# Output of a DFT surrogate (not simulated directly)

ML-DFT-r2SCAN run on TaN(100) slab (space group Fm-3m) finished: r2SCAN-calculated hydrogen adsorption energy ΔE_H = -0.5 eV